Within ML-r2SCAN+rVV10, a neutral S vacancy in Li3Y2VZn6S13 (space group I-4) (S-rich) is found to have a defect formation energy of 2.41 eV.
Within ML-r2SCAN+U, a neutral O vacancy in Ca2FeOsO6 (space group C2) (O-rich) is found to have a defect formation energy of 4.13 eV.
A neutral Ge vacancy in Y4GeAsS2 (space group P2/m) (Ge-rich) was studied in ML-DFT-r2SCAN, where its defect formation energy equals 3.03 eV.
Within ML-DFT-r2SCAN, the neutral V(Se) defect in trigonal Ge1 Sc1 Se3 (space group No. 162) (Se-rich limit) is found to have a defect formation energy of 2.04 eV.
Within ML-r2SCAN+rVV10, the neutral V(Sr) defect in monoclinic Ga2 S5 Sr1 Zn1 (space group No. 4) (Sr-rich limit) is found to have a defect formation energy of 7.46 eV.
The neutral V(Ir) defect in monoclinic Ir1 O5 Ru1 (space group No. 4) (Ir-rich limit) was studied in ML-DFT-r2SCAN, where its defect formation energy equals 5.16 eV.
The neutral V(N) defect in tetragonal N1 Si2 Y4 (space group No. 139) (N-rich limit) was studied in ML-DFT-r2SCAN, where its defect formation energy equals 3.68 eV.
Within ML-DFT-r2SCAN, a neutral B vacancy in BaB2Te6 (space group Cmce) (B-rich) is found to have a defect formation energy of 1.21 eV.
The neutral V(As) defect in cubic As2 Ge1 (space group No. 205) (As-rich limit) was studied in ML-DFT-r2SCAN, where its defect formation energy equals 1.06 eV.
Within ML-r2SCAN+rVV10, a neutral Mg vacancy in Mg2CoSi3 (space group P63/mmc) (Mg-rich) is found to have a defect formation energy of 1.55 eV.
The neutral V(Lu) defect in monoclinic Lu3 O6 Sc1 (space group No. 12) (Lu-rich limit) was studied in ML-DFT-r2SCAN, where its defect formation energy equals 13.48 eV.
Within ML-DFT-r2SCAN, the neutral V(Si) defect in orthorhombic Si1 Zr1 (space group No. 51) (Si-rich limit) is found to have a defect formation energy of 2.51 eV.
A neutral N vacancy in In2P3N7 (space group C2) (N-rich) was studied in ML-DFT-r2SCAN, where its defect formation energy equals 2.26 eV.
Within ML-r2SCAN+rVV10, a neutral S vacancy in Ag2ZnSiS4 (space group I-4) (S-rich) is found to have a defect formation energy of 2.63 eV.
The neutral V(O) defect in rhombohedral Al10 Co1 O16 (space group No. 160) (O-rich limit) was studied in ML-DFT-r2SCAN, where its defect formation energy equals 6.54 eV.
The neutral V(Ga) defect in orthorhombic Ga3 O7 Ta1 (space group No. 63) (Ga-rich limit) was studied in ML-DFT-r2SCAN, where its defect formation energy equals 8.51 eV.
The neutral V(Gd) defect in cubic Gd3 O6 Y1 (space group No. 206) (Gd-rich limit) was studied in ML-DFT-r2SCAN, where its defect formation energy equals 13.63 eV.
A neutral Cd vacancy in LaCd3As3 (space group P63/mmc) (Cd-rich) was studied in ML-r2SCAN+rVV10, where its defect formation energy equals 1.52 eV.
Within ML-DFT-r2SCAN, the neutral V(Sr) defect in orthorhombic Al3 Ga2 Sr2 (space group No. 63) (Sr-rich limit) is found to have a defect formation energy of 2.30 eV.
The neutral v(Rb) defect in orthorhombic Ag1 Rb2 S4 V1 (space group No. 70) (Rb-rich limit) was studied in ML-r2SCAN+rVV10, where its defect formation energy equals 3.93 eV.
Within ML-DFT-r2SCAN, the neutral V(La) defect in rhombohedral Gd3 La1 S6 (space group No. 148) (La-rich limit) is found to have a defect formation energy of 9.44 eV.
Within ML-DFT-r2SCAN, the neutral V(Si) defect in orthorhombic Fe1 Sc1 Si1 (space group No. 62) (Si-rich limit) is found to have a defect formation energy of 3.41 eV.
Within ML-DFT-r2SCAN, a neutral Sr vacancy in Sr2Pd3AgZn4 (space group P-4m2) (Sr-rich) is found to have a defect formation energy of 3.06 eV.
Within ML-DFT-r2SCAN, the neutral V(O) defect in monoclinic Al2 Bi1 Nd1 O9 Sm2 (space group No. 15) (O-rich limit) is found to have a defect formation energy of 5.24 eV.